crystal, space group, system, functional, result
cubic Be3ZnO4, P-43m, -, ML-DFT (r2SCAN), electronic permittivity by r2SCAN 3.23
orthorhombic VHgK2S4, Pmm2, "vacancy-mediated potassium self-diffusion, ion charge: 1, path: the easiest", ML-r2SCAN+rVV10 on a learned potential's paths, migration barrier 0.47 eV